Calculated results with some random noise added

Task: estimate the approximate HSE06 result for Mg_Sc–Al_Sc in cubic scandium oxide (Ia-3).
Answer: binding energy (positive if they attract) (between neutral defects) 0.38 eV

Task: estimate the approximate HSE06 result for La on Hf's site next to La on Hf's site in HfZrO4 (Pc) (an ordered alloy) (remark: the host may rearrange around La_Hf–La_Hf(+2); La_Hf–La_Hf can rearrange into a lower defect; the host may rearrange around La_Hf(+1)).
Answer: binding energy (positive if they attract) (La_Hf(+1) + La_Hf(+1) → La_Hf–La_Hf(+2)) 0.31 eV

Task: estimate the approximate HSE06 result for Lu_Hf–La_Hf in monoclinic hafnium oxide (P2_1/c).
Answer: binding energy (positive if they attract) (Fermi level at mid-gap) -0.28 eV

Task: estimate the approximate HSE06 result for Al on B's site next to Al on B's site in h-BN (P63/mmc) (remark: Al_B–Al_B(-1) has rearranged away from the named sites).
Answer: binding energy (positive if they attract) (Al_B(-1) + Al_B(0) → Al_B–Al_B(-1)) 1.18 eV

Task: estimate the approximate HSE06 result for C on N's site next to C on N's site in wurtzite AlN (P63mc) (remark: C_N–C_N(+4) may not be converged).
Answer: binding energy (positive if they attract) (C_N(+1) + C_N(+3) → C_N–C_N(+4)) 3.45 eV

Task: estimate the approximate HSE06 result for Sn_Ga–As_Ga in gallium arsenide.
Answer: binding energy (positive if they attract) (As_Ga(0) + Sn_Ga(+1) → As_Ga–Sn_Ga(+1)) -0.2 eV

Q: What does approximate HSE06 give for Cr_i–In_Si in silicon?
A: The binding energy (positive if they attract) (In_Si(-1) + Cr_i(+1) → In_Si–Cr_i(0)) is 0.5 eV.

Task: estimate the approximate HSE06 result for Si_Al–N_O in alpha-alumina (R-3c).
Answer: binding energy (positive if they attract) (N_O(-1) + Si_Al(-1) → N_O–Si_Al(-2)) 0.9 eV

Q: What does approximate HSE06 give for O_i–In_Ga in beta-gallium oxide?
A: The binding energy (positive if they attract) (In_Ga(0) + O_i(-2) → In_Ga–O_i(-2)) is -0.14 eV.

Q: What does approximate HSE06 give for N on C's site next to N on C's site in C (Fd-3m)?
A: The binding energy (positive if they attract) (N_C(0) + N_C(+1) → N_C–N_C(+1)) is 2.05 eV.

Task: estimate the approximate HSE06 result for Ta_Zr–Mg_Zr in monoclinic zirconia (remark: the host may rearrange around Mg_Zr–Ta_Zr(+2); the host may rearrange around Mg_Zr(+1)).
Answer: binding energy (positive if they attract) (Mg_Zr(+1) + Ta_Zr(+1) → Mg_Zr–Ta_Zr(+2)) -0.12 eV

Task: estimate the approximate HSE06 result for As_N–Al_Ga in gallium nitride.
Answer: binding energy (positive if they attract) (between neutral defects) -0.11 eV

Q: What does approximate HSE06 give for H_i–P_Si in 4H-silicon carbide?
A: The binding energy (positive if they attract) (between neutral defects) is 2.11 eV.

Task: estimate the approximate HSE06 result for F_O–F_O in α-beryllium oxide.
Answer: binding energy (positive if they attract) (between neutral defects) 1.68 eV

Q: What does approximate HSE06 give for Zn_Ga–Zn_Ga in gallium phosphide?
A: The binding energy (positive if they attract) (Fermi level at the conduction band's bottom) is -0.2 eV.

Task: estimate the approximate HSE06 result for V_O–Ga_Ti in rutile titanium dioxide (P4_2/mnm) (remark: sensitive to the host's soft mode).
Answer: binding energy (positive if they attract) (Fermi level at the host's own trapped hole's level) 0.15 eV

Task: estimate the approximate HSE06 result for H_i–O_F in α-calcium fluoride.
Answer: binding energy (positive if they attract) (O_F(-1) + H_i(-1) → O_F–H_i(-2)) -0.4 eV

Q: What does approximate HSE06 give for H_i–Zr_La in A-lanthanum oxide?
A: The binding energy (positive if they attract) (Zr_La(+1) + H_i(+1) → Zr_La–H_i(+2)) is 0.4 eV.

Q: What does approximate HSE06 give for F_O–F_O in sinoite (disilicon dinitride oxide)?
A: The binding energy (positive if they attract) (F_O(+1) + F_O(+1) → F_O–F_O(+2)) is -0.57 eV.

Task: estimate the approximate HSE06 result for Hf_In–Al_Zn in IGZO (P2/m) (ordered mixed crystal).
Answer: binding energy (positive if they attract) (between neutral defects) -0.37 eV

Task: estimate the approximate HSE06 result for V_O–N_O in α-quartz silica (P3_221) (remark: N_O–v_O(0) has rearranged away from the named sites).
Answer: binding energy (positive if they attract) (N_O(0) + v_O(0) → N_O–v_O(0)) 1.74 eV

Q: What does approximate HSE06 give for Cl on O's site next to Zn on Cu's site in Cu2O (Pn-3m)?
A: The binding energy (positive if they attract) (Cl_O(+1) + Zn_Cu(0) → Cl_O–Zn_Cu(+1)) is 0.78 eV.

Task: estimate the approximate HSE06 result for Al on Si's site next to Si on N's site in β-Si3N4 (P63/m).
Answer: binding energy (positive if they attract) (Al_Si(0) + Si_N(+2) → Al_Si–Si_N(+2)) 2.73 eV

Task: estimate the approximate HSE06 result for Bi on Ge's site next to interstitial O in diamond-cubic Ge (Fd-3m) (remark: the host may rearrange around Bi_Ge–O_i(-1)).
Answer: binding energy (positive if they attract) (Bi_Ge(+1) + O_i(0) + 2 e⁻ → Bi_Ge–O_i(-1)) -0.58 eV